Machine-learning estimates, not calculations

hexagonal La2O3 (P-3m1), extra, interstitial cobalt atom next to interstitial hydrogen | ML-estimated HSE06 (remark: shallow levels aren't counted) | transition level for +3/+2 relative to the VBM: 2.19 eV